Task: estimate the ML-r2SCAN result for Li3Mn2Cu16 (P3).
Answer: magnetic moment 0.000 μB per atom

Task: estimate the ML-r2SCAN+rVV10 result for Hg2SbAs (Pca21).
Answer: magnetic moment 0.000 μB per atom